Approximate values from a learned model (not simulated directly)

With ML-r²SCAN with hybrid band edges, we obtain for Pr2Si2O7 on an InAlAs2 substrate (remark: a learned potential made the glass; this method failed a lab check; 4f levels left out) an electron barrier of 2.4 eV.
With ML-r²SCAN with HSE06 band edges, we obtain for GdB2 on ZnO(000-1) (remark: this method failed a lab check; 4f levels left out) an electron barrier of -0.1 eV.
With ML-DFT-r2SCAN, we obtain for triclinic TlC3H2N in P-1, No. 2 an electron effective mass of 1.0 m_e.
With ML-DFT-r2SCAN, we obtain for tetragonal V2OCl4 in P4_2/m, No. 84 a hole mass of 11 m_e.
With ML-r²SCANh, we obtain for triclinic Hf12Y14O45 in P1, No. 1 (remark: without LO-TO splitting) a highest zone-center phonon of 746 cm-1.
Calculations on rhombohedral GeMn2BeO6 in R3, No. 146 (temperature: 300 K) with ML-r²SCAN+U yield an isotopically pure lattice thermal conductivity of 12 W/(m K).
With ML-DFT-r2SCAN, we obtain for monoclinic Al9Zr10Ge16 in P2/m, No. 10 a predicted band gap of 0.0 eV.
Calculations on Cd0.125Zn0.875O/GaN on AlN(10−10) with ML-HSE06 + spin-orbit coupling (remark: this method failed a lab check) yield an electron barrier from the first layer into the second of 0.7 eV.
Calculations on cubic CoCr2O4(110) with a tetragonal MoO2(101) overlayer, coincidence cell 2 with ML-r²SCAN+rVV10 (remark: this method failed a lab check) yield a work of separation of 2.3 J/m².
Calculations on amorphous Hf68Al32 oxynitride with 25% N with ML-DFT-r2SCAN (remark: a learned potential made the glass) yield a static dielectric constant of 18.
With ML-r²SCAN+rVV10, we obtain for a film of CuAu(101) on matlockite-type BiOCl(001) (remark: this method failed a lab check) a work of separation of 0.4 J/m².
With ML-HSE06 + spin-orbit coupling, we obtain for In0.125Al0.5625Ga0.3125N/GaN on In0.0625Ga0.9375N(10−10) (remark: this method failed a lab check) a hole barrier from the first layer into the second of -0.2 eV.
With ML-DFT-r2SCAN, we obtain for orthorhombic Ga3Zn3Nb2 in Fmmm, No. 69 a predicted band gap of 0.0 eV.
With ML-DFT-r2SCAN, we obtain for amorphous SiO2/HfO2 with an oxide layer of 75% Pb and 25% Rb (remark: a learned potential made the glass; this method failed a lab check; the HfO2 is largely crystalline) a threshold shift of -1.28 V.
Calculations on hexagonal TiZr7As6P2 in P6_3mc, No. 186 with ML-r²SCAN+D4 yield a predicted band gap of 0.0 eV.
Calculations on the (010) surface of PbSe2 in C2/c with ML-r²SCAN+rVV10 yield an ionization potential of 5.0 eV.